Compound	Space group	Method	Remark	Highest phonon wavenumber at q = 0 (without LO–TO splitting) [cm^-1]
RaWO4	I41/a	ML-r2SCAN meta-GGA	without LO-TO splitting	929
Mg₃Cd₄S₇	P6₃	ML-r²SCAN+rVV10	without LO-TO splitting	372
Cu₂SnGeBi₂	P3₁21	ML-r2SCAN meta-GGA	without LO-TO splitting	190
LiFe(SO4)2	C2/m	ML-r²SCAN+U	without LO-TO splitting	1276